Rough figures, taken from calculations and perturbed at random

alpha-GaN, Mn on the Ga site by approximate HSE06 → +1/0 level relative to the VBM 1 eV
monoclinic HfO2 (P21/c), complex of the Ti-on-Hf substitution and Si at a site normally held by Hf at nearest-neighbour separation by approximate HSE06 (remark: some electrons of Si_Hf–Ti_Hf(-3) may be the host's own) → thermodynamic charge transition level (-2/-3) from the valence band 4.75 eV
cubic In2O3, nearest-neighbor pair of N in place of one O atom and Ga in place of one In atom by approximate HSE06 → ε(+1/0) above the valence band maximum 1.94 eV
4H-SiC (P63mc), one C atom in an interstitial position and an extra C atom between lattice sites on neighbouring sites by approximate HSE06 → binding energy (positive if they attract) (C_i(+1) + C_i(+1) → C_i–C_i(+2)) 3.37 eV